Predictions of a model fitted to DFT for real and hypothetical materials (not calculations)

At the ML-r²SCAN+rVV10 with HSE06 band edges level, the GdTaO4(001)/AlGa3N4(010) [wurtzite (11-20)] interface, coincidence cell 2 (remark: 4f levels left out) shows a VBM of GdTaO4 relative to AlGa3N4 of -1.26 eV. According to ML-r²SCAN+D3, amorphous Sb12Te88 (remark: a learned potential made the glass) has a ΔEf of 0.08 eV per atom. At the ML-r²SCAN with HSE06 band edges level, Ta2C in contact with GaAs(100) (remark: this method failed a lab check) shows a Schottky barrier height for electrons of 0.48 eV. At the ML-r2SCAN level, V_O^{0} in NiAlTiO in Immm (O-rich growth conditions) shows a formation enthalpy of 5.36 eV.